Read every value below as a machine-learned estimate of what the stated method would give, not as a calculation or measurement. Some random noise has been added.

Checked the ML-HSE06 binding energy (neutral pair relative to its separate neutral parts, positive if bound) for interstitial Al paired with one Se atom in place of a host Ge atom at nearest-neighbour distance in Ge and got about 1.9 eV.
Property: binding energy of the added interstitial; system: one Hf atom in an interstitial position held at a vacancy with two S on neighbouring lattice sites in Ge (Fd-3m) (remark: all defects neutral); ML-HSE06 value: about 3.52 eV.
With ML-HSE06, the pair dissociation energy (energy needed to split the neutral pair into isolated neutral defects) for a single Se atom replacing Ge and an interstitial Fe atom on neighbouring sites in Ge is 1.3 eV.
With ML-HSE06, the binding energy of the added interstitial for the defect in silicon made by adding the Sc_i defect to a vacancy whose nearest neighbours include one Zn (remark: all defects neutral) is 3.79 eV.
